Estimates, from a fitted model

The room-temperature ML-estimated dielectric constant of Sr2ZnTeSe6 comes to 14.9. The room-temperature ML-estimated hardness of EuLaAgSe3 [Pnma] comes to 1.69 GPa. The room-temperature ML-estimated Debye temperature of Sr2Al4Hg3Te comes to 220 K. The room-temperature ML-estimated hardness of BSr6NO10 comes to 3.35 GPa. The room-temperature ML-estimated E_g of GeBi3ErSe7 [P-3m1] comes to 0.55 eV. The room-temperature ML-estimated volume per atom of Cs2PdO2 comes to 19.62 Å³. The room-temperature ML-estimated melting temperature T_m of Y2Se3 comes to 1924 kelvin. The room-temperature ML-estimated formation energy of Ni2SeO3 (space group P2_1/c) comes to -1.0 eV/at..